| formula | space group | case | theory | remark | result |
|---|---|---|---|---|---|
| YZrTi | P4/mmm | - | ML-DFT-r2SCAN | - | resistivity at 300 K 93 μΩ cm |
| Mg3HgO4 | Cmmm | (20-1) surface | ML-r2SCAN+rVV10 | - | surface energy 0.9 J/m² |
| ZnIn3AsSe4 | P1 | - | ML-r2SCAN+rVV10 | - | energy of formation -0.6 eV per atom |
| Zn8MoTe7O32 | C2 | (001) surface, from the bulk band edges | ML-DFT-HSE06 | - | ionization potential 8.6 eV |
| CaAgP | P21/m | Ca interstitial migration, ion charge: 3, path: the easiest | ML-r2SCAN on a learned potential's paths | - | migration barrier 0.8 eV |
| TeH10C12SeN2 | R-3 | - | ML-r2SCAN+rVV10 | - | predicted band gap 2.3 eV |
| amorphous Al76Sc24 oxynitride with 23% N | - | - | an ML model of a learned potential | - | density 3.2 g/cm³ |
| hilgenstockite (Ca4P2O9) | - | C_P | ML-r2SCAN with HSE06 band edges | further charges may be stable | transition level above valence band (0/-1) 2.0 eV |
| AgCuAl2Te4 | I-4 | neutral Al vacancy, Al-rich | ML-DFT-r2SCAN | - | defect formation energy 2.6 eV |
| Ti2Ni9Sn | P4/mmm | (112) surface | ML-DFT-r2SCAN | - | adsorption energy of H by r2SCAN -1.0 eV |
| BaSr2ZnS4 | Cmcm | (130) surface, from the bulk band edges | ML-DFT-HSE06 | - | ionization potential 5.0 eV |
| R-3m LiRhO2(10-14) on P-4m2 AlInAs2(100) [zincblende (110)], fit 3 | - | - | ML-r2SCAN+rVV10 with HSE06 band edges | - | valence offset (film less substrate) -0.8 eV |
| Al2O3 with a crystalline HfMg overlayer | - | - | ML-DFT-r2SCAN | a learned potential made the glass; this method failed a lab check | effective work function 3.5 eV |
| Co9Ni | P4/mmm | - | ML-DFT-PBEsol | - | shear modulus 107 GPa |
| Ba2Nb2O7 | Pnma | (012) surface | ML-r2SCAN+rVV10 | - | surface energy 1.0 J/m² |
| B0.9Si0.1O1.13N0.28/InGaP2 | - | - | ML-r2SCAN with hybrid band edges | a learned potential made the glass; this method failed a lab check | electron barrier 4.1 eV |
| Sr4Se2O9 | P-3c1 | (0001) surface | ML-r2SCAN+U | - | ionization potential 3.4 eV |
| ScAlNiSnO6 | P-1 | (01-2) surface | ML-r2SCAN+U | - | surface energy 1.4 J/m² |
| BaCuScOS2 | Cmcm | (021) surface, from the bulk band edges | ML-DFT-HSE06 | - | ionization potential 5.0 eV |
| monolayer Bi2Se3 on a CoSi2 (110) electrode | - | - | ML-r2SCAN+rVV10 | - | unrelaxed work of separation 1.5 J/m² |
| Lu8Zr7N6 | P3m1 | - | ML-DFT-r2SCAN | - | predicted band gap 0.0 eV |
| orthorhombic RuB2 (110)/cubic C (111) contact | - | - | ML-r2SCAN+rVV10 with HSE06 band edges | this method failed a lab check | electron barrier 4.5 eV |
| BaMgAg | P-62m | - | ML-DFT-r2SCAN | - | resistivity at 300 K 58 μΩ cm |
| Al4SeS8 | F-43m | - | ML-DFT-r2SCAN | - | shear modulus 22 GPa |